Surrogate-model predictions

Compound & Method & Remark & Work of interfacial separation [J/m²] \\
\hline
tetragonal PaAs2(001) deposited on rhombohedral Zr3O(0001) & ML-r2SCAN+rVV10 & - & 3.2 \\
tetragonal Ga2AsP(001) [zincblende (100)] deposited on tetragonal BaTiO3(100) & ML-r2SCAN+rVV10 & - & 1.4 \\
R-3m Sb(01-15) on Pbam Ru5Si3(010) & ML-r2SCAN+rVV10 & - & 2.4 \\
hexagonal Tc(0001) deposited on rhombohedral LaCuO3(01-12) & ML-r2SCAN+rVV10 & - & 4.8 \\
β-Ta2N(11-2-1) deposited on hexagonal SrAg5(10-10) & ML-r2SCAN+rVV10 & - & 2.3 \\
Pm-3m ScAl3(100) on Amm2 KNbO3(010) & ML-r2SCAN+rVV10 & this method failed a lab check: work of separation & 1.4 \\
orthorhombic Cu3Sn(021) deposited on L-Mg2NF(101) & ML-r2SCAN+rVV10 & this method failed a lab check: work of separation & 1.1 \\
tetragonal BaO2(001) deposited on tetragonal TlAlF4(001) & ML-r2SCAN+rVV10 & - & 0.3 \\